Crystal, Space group, Method, Reflectance at 550 nm [%]
LaSc2Cu4Si4, Immm, ML-r2SCAN, 49.9
Nb2Ge2Pd5Cl5, P63mc, ML-r2SCAN, 40.1
MgIn2Cu4Ni4, Pmmn, ML-r2SCAN, 54.2
Ba2Zr2Ta2Ti2Tc3N9, R3m, ML-r2SCAN, 46.8
Y4ScCu5, P4/mmm, ML-r2SCAN, 38.9
SrIr4Pd8, Ama2, ML-r2SCAN, 64.3
Ga2CuGe3Pd8Se6, I4/mmm, ML-r2SCAN, 54.1
Ca2BRuAu2, P-4m2, ML-r2SCAN, 48.9